Surrogate-model predictions

1. rhombohedral Al4C3(0001) on rhombohedral Sb2Te2Se(0001): ML-predicted r²SCAN+rVV10 work per unit area to separate the interface into two free surfaces 0.37 J/m²
2. orthorhombic Y4C5(010) on CsCl-type HoHg(110): ML-predicted r²SCAN+rVV10 work per unit area to separate the interface into two free surfaces 2.39 J/m²
3. hexagonal NiSb(10-11) on hexagonal Sc5Si3(10-10): ML-predicted r²SCAN+rVV10 work per unit area to separate the interface into two free surfaces 3.16 J/m²
4. cubic ScPd3(100) on trigonal NiTe2(0001): ML-predicted r²SCAN+rVV10 work per unit area to separate the interface into two free surfaces 2.06 J/m²
5. I4/m Nb4N5(001) on P42/mnm RuO2(110): ML-predicted r²SCAN+rVV10 work per unit area to separate the interface into two free surfaces 2.72 J/m²
6. tetragonal NbP(103) on monoclinic TiO(001): ML-predicted r²SCAN+rVV10 work per unit area to separate the interface into two free surfaces 2.45 J/m²
7. tetragonal Cr5B3(101) on rock-salt KH(110): ML-predicted r²SCAN+rVV10 (remark: this method failed a lab check: work of separation) work per unit area to separate the interface into two free surfaces 1.34 J/m²
8. cubic CoSi(110) on brownmillerite Ba2In2O5(100): ML-predicted r²SCAN+rVV10 (remark: this method failed a lab check: work of separation) work per unit area to separate the interface into two free surfaces 2.87 J/m²
9. monoclinic NbAs2(20-1) on tetragonal Ti5Si4(101): ML-predicted r²SCAN+rVV10 work per unit area to separate the interface into two free surfaces 2.78 J/m²
10. tetragonal HfH2(101) on orthorhombic Cu3Ge(100): ML-predicted r²SCAN+rVV10 work per unit area to separate the interface into two free surfaces 2.21 J/m²
11. Co2Si-type Ni2Si(210) covered by Pt(001): ML-predicted r²SCAN+rVV10 (remark: this method has passed no lab check, and failed one on pairs that react) reversible work per unit area to separate the interface into two free surfaces 4.45 J/m²
12. pyrochlore Bi2Ir2O7(111) on cubic Ir(111): ML-predicted r²SCAN+rVV10 work per unit area to separate the interface into two free surfaces 2.77 J/m²
13. P21/c XeF3(10-1) on R-3 BiI3(01-12): ML-predicted r²SCAN+rVV10 work per unit area to separate the interface into two free surfaces 0.25 J/m²
14. rhombohedral B13C2(01-12) on rhombohedral Ba3As2O8(0001): ML-predicted r²SCAN+rVV10 (remark: this method failed a lab check: work of separation) work per unit area to separate the interface into two free surfaces 0.9 J/m²
15. tetragonal Ir3Si(001) on cubic V3Si(100): ML-predicted r²SCAN+rVV10 work per unit area to separate the interface into two free surfaces 5.81 J/m²
16. orthorhombic Na2PtO2(010) on SnSe(010) (Cmcm): ML-predicted r²SCAN+rVV10 work per unit area to separate the interface into two free surfaces 0.65 J/m²